# Properties predicted by machine learning for possibly hypothetical materials

[ML-r2SCAN+rVV10] PtNb3Se6 [P6322], (0001) surface: workfunction = 4.98 eV
[ML-DFT (r2SCAN)] Cu₂ZnIn [Cmmm, No. 65]: intraband plasma frequency = 8.06 eV
[ML-DFT (r2SCAN)] S in W at 400 K: Gibbs free energy of grain boundary segregation = -2.93 eV
[ML-r2SCAN with HSE06's shift] non-crystalline Hf₀.₅₅W₀.₂₄Mg₀.₂₁O₂.₀₃ (remark: a learned potential made the glass; this method failed a lab check): estimated Eg (Tauc) = 4.28 eV
[ML-hybrid DFT (HSE06)] Sn₅O₉ [P2/m, No. 10], chlorine-on-oxygen substitution (remark: further charges may be stable): trap level Et − Ev (+1/0) = 1.57 eV
[ML-r2SCAN+rVV10] Cs₂MgGeTe₄ [Pc, No. 7]: formation energy = -0.87 eV atom⁻¹
[ML-r2SCAN+rVV10] Na₁₂LiCa₂Cl₁₇ [C2/m, No. 12]: directionally averaged lattice thermal conductivity κl at room temperature for a monoisotopic composition (Peierls–Boltzmann equation, r2SCAN) = 1.20 W m⁻¹ K⁻¹
[ML-DFT (r2SCAN)] Mn₆Cr₄Co₈Ge₁₂Rh₃ [P-4, No. 81]: bulk resistivity at room temperature = 79 uOhm cm
[an ML model of a calculation of effective masses (r2SCAN on HSE06's structure, without spin-orbit coupling)] MgSiAg₂B₂S₈ [P2, No. 3]: avg. mh* = 1.87 m_0
[ML-DFT (r2SCAN)] ordered YTiGe₀.₅Si₀.₅ [P4mm, No. 99], neutral germanium monovacancy, Ge-rich regime: E_form = 3.89 eV
[ML-r2SCAN+rVV10 with HSE06 band edges] Cu(001) on CaCO3(10−14) (calcite structure): Schottky barrier Φn = 3.50 eV
[ML-hybrid DFT (HSE06)] Zn₂SiF₈ [R-3m, No. 166]: electronic dielectric constant = 2.11
[ML-DFT (r2SCAN)] La₁₂Pd₆Sn [Im-3, No. 204]: modulus of rigidity = 13.8 GPa
[an ML model of a dielectric-dependent hybrid + SOC] BaZr0.75Ti0.25O3/BiIn0.25Lu0.75O3 on PbHfO3(001) (remark: this method failed a lab check): valence-band edge of the first layer above that of the second layer = -1.06 eV
[ML-r2SCAN+U] Li2CoCe3O8 [R-3m]: electron effective mass = 29 m_0
[ML-r2SCAN+rVV10 with HSE06 band edges] Au(001) on top of CaSnO₃(001): Schottky barrier Φn = 1.30 eV